Read every value below as a machine-learned estimate of what the stated method would give, not as a calculation or measurement. Some random noise has been added.

For an Al-for-Zn substitution adjacent to a Sr-for-Zn substitution in zincblende zinc sulfide, we find the ML-estimated HSE06 binding energy for neutral pair from neutral constituents (> 0 is attractive) to be 1.1 eV.
Using ML-estimated HSE06, we find that the neutral-state binding energy for one Mn atom in place of a host W atom next to a vacant S site in 1L-WS2 is 1.6 eV.
For a system consisting of Ag on Hf's site next to interstitial Ag in HfZrO4 (Pc, an ordered alloy), the ML-estimated HSE06 E_b (energy released on pairing) for neutral pair from neutral constituents is about 5.3 eV.
Property: binding energy Eb (neutral pair from neutral constituents, isolated defects minus complex); system: the V_Ti–Naᵢ center in rutile TiO₂; ML-estimated HSE06 value: 5.31 eV.
